Estimated by a model fitted to DFT

α-Al2O3, one Co atom in an interstitial position and interstitial O side by side / ML-predicted HSE06 / binding energy (attraction positive) for Co_i(+1) + O_i(-2) → Co_i–O_i(-1): 1.49 eV